Calculated results with some random noise added

approximate HSE06 predicts that the V_Si defect and Sn at a site normally held by Ge side by side in zinc-blende SiGe (an ordered alloy) has a location of ε(0/-1) above the valence band edge of 0.1 eV.
approximate HSE06 gives a complex of Al on the Ge sublattice and a single Ga atom replacing Ge at nearest-neighbour separation in rutile GeO2 (P42/mnm) a pair binding energy (Al_Ge(0) + Ga_Ge(0) → Al_Ge–Ga_Ge(0)) of -0.06 eV.
approximate HSE06 predicts that a single La atom replacing Zr adjacent to a single Ti atom replacing Zr in monoclinic ZrO2 (remark: the host may rearrange around La_Zr–Ti_Zr(+1)) has a E(+1/0) − E_VBM of 0.65 eV.
approximate HSE06 gives one Mg atom in place of a host Si atom directly beside the S_C substitutional defect in 4H-SiC (P63mc) (remark: at or just beyond a band edge in HSE06) a ε(+2/+1) − E_V of 0.25 eV.
approximate HSE06 predicts that the first-neighbour pair formed by the Y-on-Al substitution and the Ti-on-Al substitution in wurtzite AlN has a ε(0/-1) − E_V of 5.17 eV.
approximate HSE06 gives a complex of a single H interstitial and the Ga-on-Zn substitution at nearest-neighbour separation in wurtzite ZnO a binding energy associated with Ga_Zn(+1) + H_i(+1) → Ga_Zn–H_i(+2) of -1.28 eV.
approximate HSE06 predicts that a vacancy of Zr next to interstitial H in Hf0.5Zr0.5O2 in hafnia's polar orthorhombic form, with Hf and Zr in alternate (001) planes (remark: v_Zr–H_i(-5) may not be converged) has a (-3/-5) level measured from the valence band maximum of 5.39 eV.
approximate r2SCAN gives the +1 state of mobile interstitial Ru in HfO2 (P21/c) (monoclinic, unpaired electrons: 1) a migration enthalpy (within the (1 0 0) plane) of 3.59 eV.
approximate r2SCAN gives Cl substituting O and migrating via a O vacancy carrying total charge +3 in tetragonal SrTiO3 (remark: The guest and the vacancy have formal charges of one sign, so they may repel, and be kept together only by the definition) an energy barrier for diffusion (excluding formation) (in all three dimensions) of 0.63 eV.
approximate HSE06 predicts that O on F's site in fluorite CaF2 has a transition level above valence band (0/-1) of 4.03 eV.
approximate HSE06 gives the first-neighbour pair formed by substitutional Al on the Si site and an extra Cu atom between lattice sites in α-quartz SiO2 a neutral-state association energy of 6.99 eV.
approximate HSE06 gives the nearest-neighbour pair of a single H interstitial and B at a site normally held by C in diamond a binding energy in the neutral charge state of 3.7 eV.